Machine-learning estimates, not calculations

compound  space group  case  method  remark  result
2H-WS2  P63/mmc  interstitial Na next to interstitial vanadium (V, which isn't a vacancy)  surrogate DFT-HSE06  -  association energy (neutral defects, energy cost of separating the pair) 0.74 eV
ZnO  P63mc  B atom at an interstitial site, q = -1, wurtzite  ML-HSE06  -  kinetic barrier to long-range diffusion 1.44 eV
germanium  -  Li substituting for Ge paired with a H_i interstitial  ML-HSE06  -  binding energy when E_F lies at mid-gap 1.38 eV
cubic CdTe  -  Fe on Cd's site next to Ge on Cd's site  ML-predicted HSE06  -  reaction energy gain for Fe_Cd(0) + Ge_Cd(+2) → Fe_Cd–Ge_Cd(+2) 0.13 eV
HfSiO4  I41/amd  tantalum migration by the interstitial mechanism, zircon-type, charge +1  estimated r2SCAN  -  diffusion barrier 0.72 eV
zinc-blende InP  -  K_In-Na_i pair  ML-predicted HSE06  -  binding energy (positive if they attract) (K_In(0) + Na_i(+1) → K_In–Na_i(+1)) 0.37 eV
AlN  -  N-site Cl with an adjacent N vacancy carrying total charge +1, wurtzite  ML-estimated HSE06  -  migration barrier 5.18 eV
ZnSe  F-43m  diffusing Bi interstitials [+1], zinc-blende  ML-predicted r2SCAN  -  hopping barrier for long-range diffusion 0.9 eV
monoclinic ZrO2  -  single N atom replacing O paired with Fe substituting for Zr at nearest-neighbour distance  surrogate HSE06  -  energy gain upon Fe_Zr(+1) + N_O(+4) → Fe_Zr–N_O(+5) 1.03 eV
cubic Y2O3  Ia-3  Cu_i interstitial paired with an extra, interstitial Fe atom  ML-HSE06  -  binding energy of the +2 complex -0.02 eV
SiGe  F-43m  Se migration by the interstitial mechanism, ordered zinc-blende, charge 0  surrogate r2SCAN  -  hopping barrier for long-range diffusion 1.49 eV
HfZrO4  Pc  interstitial C beside Sb substituting for Zr, an ordered alloy  ML-estimated HSE06  -  binding energy of the complex formed via Sb_Zr(+1) + C_i(+2) → Sb_Zr–C_i(+3) 0.33 eV
cuprite Cu2O  -  Nb-on-Cu substitution next to a vacant O site  estimated HSE06  shallow levels aren't counted  charge transition level (+1/0) below the conduction band minimum 0.48 eV
AlAs  -  +2 state of C atom at an interstitial site, zinc-blende  estimated r2SCAN  -  migration energy 0.92 eV
MgO  Fm-3m  Cl_O substitutional defect in the first coordination shell of N at a site normally held by O  ML-HSE06  -  reaction energy gain for Cl_O(+1) + N_O(0) → Cl_O–N_O(+1) 0.16 eV
cubic ZnS  -  complex of a single Ag atom replacing Zn and a single Ta atom replacing Zn at nearest-neighbour separation  estimated HSE06  -  neutral-state association energy 2.81 eV
bixbyite In2O3  -  C on O's site next to S on O's site  surrogate HSE06  shallow levels aren't counted  +8/+6 charge-state transition energy above the VBM 0.38 eV
monoclinic HfO2  P21/c  S on O's site next to interstitial Be  ML-estimated HSE06  shallow levels aren't counted  transition level for +8/+6 relative to the VBM 0.66 eV
zinc-blende BAs  -  Ta_B-H_i pair  ML-estimated HSE06  shallow levels aren't counted  distance of the 0/-1 level below the conduction band 0.01 eV
c-BN  -  F on N's site next to Ti on B's site  surrogate HSE06  shallow levels aren't counted  E(-1/-2) − E_VBM 5.27 eV
anatase TiO2  -  Ge interstitial with charge +2  ML-estimated r2SCAN  -  rate-limiting migration barrier 1.1 eV
Si2N2O  Cmc21  nearest-neighbour pair of Ca substituting for Si and one C atom in an interstitial position  surrogate HSE06  shallow levels aren't counted  transition level above valence band (-1/-2) 4.21 eV
θ-Al2O3  -  P_Al substitution next to silicon in place of one oxygen atom  ML-predicted HSE06  -  binding energy (positive if they attract) (P_Al(+2) + Si_O(0) → P_Al–Si_O(+2)) 1.63 eV
β-Ga2O3  C2/m  C in place of one O atom paired with substitutional Cd on the Ga sublattice  ML-predicted HSE06  -  pair binding energy (C_O(+2) + Cd_Ga(-1) → C_O–Cd_Ga(+1)) 1.03 eV
silicon  -  one Ag atom in place of a host Si atom in the first coordination shell of substitutional Al on the Si site  surrogate HSE06  -  fixed-charge binding energy for Ag_Si(+1) + Al_Si(-1) + h⁺ → Ag_Si–Al_Si(+1) 1.32 eV
wurtzite GaN  P63mc  B on Ga's site next to Na on Ga's site  ML-HSE06  shallow levels aren't counted  -1/-2 thermodynamic level (from VBM) 1.45 eV
4H-SiC  P63mc  Co_C substitutional defect in the first coordination shell of interstitial H  ML-estimated HSE06  -  binding energy (positive if they attract) (Co_C(0) + H_i(+1) → Co_C–H_i(+1)) 1.17 eV
quartz-type GeO2  -  first-neighbour pair formed by C occupying one O site and one Si atom in place of a host Ge atom  surrogate HSE06  shallow levels aren't counted  transition level above valence band (+1/0) 2.54 eV
zinc-blende GaSb  -  Ag_Ga-Ga_Sb pair  estimated HSE06  shallow levels aren't counted  ε(-1/-2) referenced to the valence band edge 0.34 eV
LiTaO3  -  B(i)^-1, rhombohedral  surrogate r2SCAN  -  hopping barrier for long-range diffusion 1.29 eV
bulk 2H-tungsten(IV) selenide  -  interstitial vanadium diffusion, doubly positive  ML-predicted HSE06  -  migration barrier 1.45 eV
CaF2  Fm-3m  Cl_F-Cl_F pair  surrogate HSE06  shallow levels aren't counted  E(+2/+1) − E_VBM 2.15 eV